Properties predicted by machine learning for materials that may not exist.

1. Pt6NiAg (space group P4/mmm): ML-r2SCAN meta-GGA wavelength of the reflectance dip 489 nm
2. tetragonal BaIr2In2B (barium iridium indium boride) (space group P4/mmm): ML-r2SCAN meta-GGA wavelength of the reflectance dip 544 nm
3. tetragonal intermetallic BaHfZrIr2 (space group I-4m2): ML-r2SCAN meta-GGA wavelength of the reflectance dip 469 nm
4. Ca5Pd4Au (space group P4/mmm): ML-r2SCAN meta-GGA wavelength of the reflectance dip 466 nm
5. orthorhombic TaWSi (tantalum tungsten silicide) (space group Fmmm): ML-r2SCAN meta-GGA wavelength of the reflectance dip 565 nm
6. tetragonal CaCuAs (calcium copper arsenide) (space group P4/nmm): ML-r2SCAN meta-GGA wavelength of the reflectance dip 473 nm
7. rhombohedral intermetallic Pt2CuAu4In (space group R-3m): ML-r2SCAN meta-GGA wavelength of the reflectance dip 491 nm
8. orthorhombic ZrTi3N4 (zirconium titanium nitride) (space group Cmmm): ML-r2SCAN meta-GGA wavelength of the reflectance dip 423 nm
9. orthorhombic intermetallic Ba8Sr2Pd3 (space group Cmmm): ML-r2SCAN meta-GGA wavelength of the reflectance dip 450 nm
10. cubic intermetallic HfNiCu4 (space group F-43m): ML-r2SCAN meta-GGA wavelength of the reflectance dip 615 nm
11. tetragonal CaNi4P3 (calcium nickel phosphide) (space group P4/nmm): ML-r2SCAN meta-GGA wavelength of the reflectance dip 532 nm
12. tetragonal intermetallic TiFe2Cu (space group P4/mmm): ML-r2SCAN meta-GGA wavelength of the reflectance dip 450 nm
13. monoclinic intermetallic Ca2HfCrPt4 (space group P2/m): ML-r2SCAN meta-GGA wavelength of the reflectance dip 434 nm
14. tetragonal intermetallic ZrTa4Fe5 (space group P4/mmm): ML-r2SCAN meta-GGA wavelength of the reflectance dip 531 nm
15. cubic intermetallic Zr2Rh6Ca (space group Fm-3m): ML-r2SCAN meta-GGA wavelength of the reflectance dip 522 nm
16. tetragonal intermetallic Ti5AlPb2 (space group I4/mcm): ML-r2SCAN meta-GGA wavelength of the reflectance dip 472 nm